# Output of a DFT surrogate

According to ML-DFT (r2SCAN), a-Zr-B-C-W (14 at.% B, 14 at.% C and 5 at.% W, balance Zr) (remark: a learned potential made the glass; the modulus is about 15% above a fully relaxed glass's) has a Young's modulus of 109 GPa.

According to ML-DFT (r2SCAN), the EuSi2–Si (001) interface, with O segregation has an interface energy of -0.01 J m⁻².

According to ML-DFT (r2SCAN), a (010)-oriented surface of Y7ZrSi8O28 (space group P1, no. 1) has a γ_surf of 1.14 J m⁻².

At the ML-r2SCAN with HSE06 band edges level, N on As's site in PtAs2 (space group Pa-3) (in the growth that favours it most) (remark: further charges may be stable) shows a formation energy with the Fermi level at midgap of 3.29 eV.